Estimates, from a fitted model

# ML-estimated resistivity [μΩ cm]; ML-estimated enthalpy of formation [eV/atom]; ML-estimated total thermal conductivity [W/(m K)]
Al9 Ga2 Sr1 | 31.9 -0.17 26
CeNdP2 | 179 -1.7 2.4
Ga1 La2 (I4/mcm, no. 140) | 197 -0.47 4.0
Ge1 In1 Ni1 | 14.6 -0.24 53
Ce5Si2Ni | 240 -0.60 1.2
Ag136 Na24 (Fd-3m, no. 227) | 5.4 -0.03 140
B2 Lu1 N1 Rh2 (I4/mmm, no. 139) | 66 -0.8 17
Pr0.1Y0.9MnGe | 243 -0.67 2.5